Estimates, from a fitted model

For each compound: ML-estimated static dielectric constant; ML-estimated band gap [electron volts]; ML-estimated heat of formation [eV/at.]; ML-estimated Young's modulus E [GPa]; ML-estimated Debye temperature [K]
chalcopyrite CdSiSb2, 15.2, 1.0, -0.03, 64, 220
CuW3FeO8, 15.1, 1.0, -1.8, 180, 390
CoK2C2O6 (P21/c), 6.0, 3.8, -1.8, 57, 380
K0.02Rb1.98PtO2, 9.6, 2.0, -1.2, 71, 240
Ba2Ce0.018HoTa0.05Nb0.95O6.036 (Fm-3m), 40.3, 3.8, -3.4, 210, 440
CrSnSrO5, 14.1, 1.7, -2.4, 140, 430
LuBr3, 6.7, 5.3, -2.1, 24, 140
CaLu2SiSnS8, 12.7, 2.5, -1.5, 68, 270